Estimates, from a fitted model

For each compound: ML-estimated formation enthalpy [eV/atom]; ML-estimated shear modulus [gigapascals]; ML-estimated Debye θ [K]; ML-estimated Young modulus [GPa]
F6Li2Al = -3.28, 24.6, 460, 61
Sc5O3 = -2.51, 75, 550, 190
Na2PtCl4 (sodium platinum chloride) = -1.45, 9.2, 190, 22.7
Ni2N6 (nickel nitride) = 0.50, 54, 490, 136
Na9CoAs3P = -0.51, 16.2, 280, 40.7
PdPb intermetallic = -0.36, 24.7, 170, 72
NiIr intermetallic = 0.02, 131, 390, 339
BaCd intermetallic = -0.33, 13.8, 160, 34.4
Li2TeH2O5 = -1.56, 29.1, 430, 73
NdNiIn4 = -0.46, 34.6, 230, 92
Sb0.91Bi0.09SI = -0.33, 11.1, 150, 27.2
trimercury dinitride = 0.44, 19.0, 140, 49.6
FeAgF4 (iron silver fluoride) = -2.10, 20.7, 280, 56
CuWO3 (copper tungsten oxide) = -1.65, 48.9, 340, 125
Fe2Ru3Se2S6 = -0.59, 66, 390, 164
Ca5SnSb4O17 = -2.46, 77, 530, 196
Si0.3Ti0.7H1.5 = -0.45, 62, 680, 156
KCl2 (potassium chloride) = -1.49, 5.4, 180, 14.1
Li0.2Na0.8H1.96 (lithium sodium hydride) = -0.20, 15.6, 500, 35.9
Li2CoHg3Cl7 (lithium cobalt mercury chloride) = -1.17, 8.9, 160, 23.6
europium tribromide = -2.03, 11.0, 150, 28.8
Ba3Sn2Se4S3 = -1.49, 16.3, 190, 42.8
TbAl3 = -0.46, 49.5, 390, 122
FeMo intermetallic = 0.02, 97, 430, 265